Estimated by a model fitted to DFT

At the ML-estimated HSE06 level, K on Zr's site next to a vacancy of Zr in monoclinic ZrO2 (space group P21/c) shows a binding energy E$_b$ (energy released on pairing) for neutral defects of 1.36 eV.